Machine-learning estimates for possibly hypothetical materials:

[ML-r²SCAN] BeYNaF6 (space group C2/m): electron effective mass = 0.65 m_0
[ML-r²SCAN] TiMnCu2S4 (space group I-42m): electron effective mass = 1.42 m_0
[ML-r²SCAN] Y27AsN26 (space group Fm-3m): electron effective mass = 0.249 m_0
[ML-r2SCAN+rVV10] C14H24Cu2O18 (space group P-1): electron effective mass = 16.2 m_0
[ML-r2SCAN+rVV10] Ba8P3NBr4 (space group R-3m): electron effective mass = 0.55 m_0
[ML-r²SCAN] YKSeS (space group Cmm2): electron effective mass = 0.56 m_0
[ML-r2SCAN+rVV10] Ag2YSrBaSbS6 (space group P-1): electron effective mass = 0.58 m_0
[ML-r2SCAN+rVV10] Cs4MnAs2S8 (space group P-1): electron effective mass = 3.7 m_0
[ML-r2SCAN+rVV10] NdAl3Br12 (space group P3121): electron effective mass = 14.3 m_0
[ML-r2SCAN+rVV10] C2H7TlO4S2 (space group Pna21): electron effective mass = 1.88 m_0
[ML-r2SCAN+rVV10] Mn2Mg2Ca4Si5N12 (space group Cmm2): electron effective mass = 1.25 m_0
[ML-r2SCAN+rVV10] Nd4Si3S12 (space group R3c): electron effective mass = 2.58 m_0
[ML-r²SCAN] LiZnScCl6 (space group P-31c): electron effective mass = 5.2 m_0
[ML-r2SCAN+U] NpRb2F8 (space group I4/mmm): electron effective mass = 23.6 m_0
[ML-r2SCAN, without spin-orbit coupling, over all directions] CdTiCa4CN6 (space group Cmcm): electron effective mass = 0.84 m_0
[ML-r²SCAN] GaV6Li2I3O27 (space group P21/m): electron effective mass = 3.6 m_0
[ML-r2SCAN+rVV10] ZnRbPSeS2 (space group C2/m): electron effective mass = 0.85 m_0
[ML-r2SCAN+rVV10] Ta6Nb3At8S3Br4Cl9 (space group P3m1): electron effective mass = 2.9 m_0
[ML-r2SCAN+rVV10] Ge6H8MnN8O4 (space group Pnnm): electron effective mass = 0.46 m_0
[ML-r²SCAN] BiAuOSe (space group P21): electron effective mass = 0.52 m_0
[ML-r2SCAN+rVV10] ScBiSe3 (space group P21/m): electron effective mass = 0.64 m_0
[ML-r2SCAN+rVV10] RbC4O3SF9 (space group P-1): electron effective mass = 3.3 m_0
[ML-r2SCAN, without spin-orbit coupling, over all directions] NH4SiBO4 (space group Pna21): electron effective mass = 0.52 m_0
[ML-r²SCAN] ZnCdCaAs2 (space group P3m1): electron effective mass = 0.105 m_0
[ML-r2SCAN+rVV10] Ca2NiSnH36S12N20 (space group P-1): electron effective mass = 5.9 m_0
[ML-r2SCAN+U] SnSiO3 (space group P21/c): electron effective mass = 0.99 m_0
[ML-r²SCAN] LuY3Na2S8O8 (space group P3m1): electron effective mass = 0.99 m_0
[ML-r²SCAN] W2ErKO8 (space group Pm): electron effective mass = 3.4 m_0
[ML-r²SCAN] NaSrMg2F7 (space group Imma): electron effective mass = 0.55 m_0
[ML-r²SCAN] W2YTlO8 (space group I-4): electron effective mass = 1.87 m_0
[ML-r2SCAN+rVV10] C10H8CdN2O4S (space group P-421m): electron effective mass = 6.6 m_0
[ML-r2SCAN+rVV10] ScZnTlCl6 (space group P-31c): electron effective mass = 3.5 m_0